# Neural-network predictions for possibly hypothetical materials (not first-principles results)

compound & theory & remark & unrelaxed work of separation [J/m²] \\
\hline
HfO2 with a crystalline Ir3Ta metal gate & ML-r2SCAN & a learned potential made the glass & 3.2 \\